Calculated results with some random noise added

compound; symmetry; system; method; remark; result
Si; -; In_Si-S_Si; approximate HSE06; -; E_bind (energy cost of separating the pair) for neutral defects 1.88 eV
4H-SiC; -; Al_Si-Sc_Si; approximate HSE06; -; E_bind (energy cost of separating the pair) for (Al_Si-Sc_Si)× formed from Al_Si× + Sc_Si× 0.25 eV
HfZrO4; Pc; F on O's site next to a vacancy of Hf, an ordered alloy; approximate HSE06; "F_O–v_Hf(+1) can rearrange into a lower defect; the host may rearrange around F_O–v_Hf(+1); F_O–v_Hf can rearrange into a lower defect; v_Hf(0) can rearrange into a lower defect; the host may rearrange around v_Hf(0); v_Hf can rearrange into a lower defect"; E_bind (energy cost of separating the pair) for (F_O-V_Hf)• formed from F_O• + V_Hf× 0.84 eV
InGaZnO4; P2/m; N_O-Sn_In, chemically ordered alloy; approximate HSE06; -; E_bind (energy cost of separating the pair) for (N_O-Sn_In)• formed from N_O× + Sn_In• -0.53 eV
wurtzite AlN; P63mc; Y on Al's site next to interstitial H; approximate HSE06; -; E_bind (energy cost of separating the pair) for (Y_Al-H_i)′ formed from Y_Al× + H_i′ 0.42 eV
zinc-blende AlAs; F-43m; Be on Al's site next to C on As's site; approximate HSE06; Be_Al–C_As(0) may not be converged; E_bind (energy cost of separating the pair) for (Be_Al-C_As)× formed from Be_Al′ + C_As′ + 2 h⁺ -0.28 eV
alpha-quartz SiO2; -; B_Si-V_O; approximate HSE06; -; E_bind (energy cost of separating the pair) for (B_Si-V_O)′ formed from B_Si′ + V_O× -0.05 eV
m-HfO2; -; C_O-S_O; approximate HSE06; "C_O–S_O(+4) may not be converged; a level of C_O–S_O may be missing"; E_bind (energy cost of separating the pair) for (C_O-S_O)•••• formed from C_O•••• + S_O× 1.26 eV
β-Ga2O3; C2/m; Cl_O-Ti_Ga; approximate HSE06; -; E_bind (energy cost of separating the pair) for Fermi level at the host's own trapped hole's level -0.53 eV
rhombohedral perovskite LaAlO3; -; Si_Al-Sr_La; approximate HSE06; -; E_bind (energy cost of separating the pair) for (Si_Al-Sr_La)× formed from Si_Al• + Sr_La′ 0 eV
diamond-cubic Ge; Fd-3m; Al on Ge's site next to C on Ge's site; approximate HSE06; -; E_bind (energy cost of separating the pair) for (Al_Ge-C_Ge)′ formed from Al_Ge′ + C_Ge× 0.35 eV
quartz-type GeO2; -; V_O-H_i; approximate HSE06; v_O–H_i(+3) may not be converged; E_bind (energy cost of separating the pair) for (V_O-H_i)••• formed from V_O•• + H_i• -1.28 eV
CaF2; Fm-3m; O on F's site next to a vacancy of F; approximate HSE06; -; E_bind (energy cost of separating the pair) for (O_F-V_F)× formed from O_F′ + V_F• -0.03 eV
GaSb; -; Be_Ga-H_i; approximate HSE06; -; E_bind (energy cost of separating the pair) for (Be_Ga-H_i)× formed from Be_Ga′ + H_i• 0.78 eV
hexagonal La2O3; P-3m1; Sr on La's site next to interstitial H; approximate HSE06; -; E_bind (energy cost of separating the pair) for neutral defects 4.65 eV
2H-WS2; P6_3/mmc; Mo_W-V_W; approximate HSE06; -; E_bind (energy cost of separating the pair) for (Mo_W-V_W)× formed from Mo_W× + V_W× 0.25 eV
bixbyite In2O3; Ia-3; C on O's site next to Ti on In's site; approximate HSE06; -; E_bind (energy cost of separating the pair) for (C_O-Ti_In)•• formed from C_O•• + Ti_In• + e⁻ 0.13 eV
h-BN; P6_3/mmc; C_N-O_N; approximate HSE06; -; E_bind (energy cost of separating the pair) for E_F at midgap 1.49 eV
bixbyite Y2O3; -; F_O-O_i; approximate HSE06; the host may rearrange around F_O–O_i(+2); E_bind (energy cost of separating the pair) for (F_O-O_i)•• formed from F_O• + O_i• -0.09 eV
GaP; -; Si_Ga-Zn_Ga; approximate HSE06; -; E_bind (energy cost of separating the pair) for (Si_Ga-Zn_Ga)× formed from Si_Ga• + Zn_Ga′ 0.47 eV
baddeleyite (ZrO2); -; Ti_Zr-V_O; approximate HSE06; -; E_bind (energy cost of separating the pair) for (Ti_Zr-V_O)• formed from Ti_Zr× + V_O• 1 eV
wurtzite GaN; P63mc; Al on Ga's site next to Cd on Ga's site; approximate HSE06; -; E_bind (energy cost of separating the pair) for neutral defects -0.17 eV
zircon-type HfSiO4; -; N_O-H_i; approximate HSE06; N_O–H_i(-2) is lower with its parts further apart; E_bind (energy cost of separating the pair) for (N_O-H_i)′′ formed from N_O′ + H_i′ -0.14 eV
rutile SnO2; P4_2/mnm; Ga_Sn-In_Sn; approximate HSE06; -; E_bind (energy cost of separating the pair) for (Ga_Sn-In_Sn)′′ formed from Ga_Sn′ + In_Sn′ -0.16 eV
C; Fd-3m; Al_C-V_C; approximate HSE06; Al_C–v_C(-3) may not be converged; E_bind (energy cost of separating the pair) for (Al_C-V_C)′′′ formed from Al_C′ + V_C′′ 7.31 eV
Cu2O; Pn-3m; Mg_Cu-H_i; approximate HSE06; the host may rearrange around Mg_Cu–H_i(+1); E_bind (energy cost of separating the pair) for (Mg_Cu-H_i)• formed from Mg_Cu• + H_i× 0.34 eV
zinc-blende SiGe; F-43m; P on Si's site next to Sn on Ge's site, an ordered alloy; approximate HSE06; "P_Si–Sn_Ge(+1) can rearrange into a lower defect; P_Si(+1) can rearrange into a lower defect; Sn_Ge(0) can rearrange into a lower defect"; E_bind (energy cost of separating the pair) for E_F at the CBM -0.02 eV
GaAs; -; Se_As-Sn_Ga; approximate HSE06; -; E_bind (energy cost of separating the pair) for (Se_As-Sn_Ga)•• formed from Se_As• + Sn_Ga• -0.45 eV
zinc-blende CdTe; F-43m; In on Cd's site next to a vacancy of Te; approximate HSE06; -; E_bind (energy cost of separating the pair) for neutral defects 1.11 eV
beta-Si3N4; P63/m; Ge on Si's site next to interstitial H; approximate HSE06; -; E_bind (energy cost of separating the pair) for (Ge_Si-H_i)• formed from Ge_Si× + H_i• -0.01 eV
wurtzite ZnO; P63mc; Ag on Zn's site next to S on O's site; approximate HSE06; -; E_bind (energy cost of separating the pair) for (Ag_Zn-S_O)× formed from Ag_Zn× + S_O× 0.16 eV
cubic Sc2O3; Ia-3; F on O's site next to Si on Sc's site; approximate HSE06; -; E_bind (energy cost of separating the pair) for (F_O-Si_Sc)′′ formed from F_O′ + Si_Sc′ 0.77 eV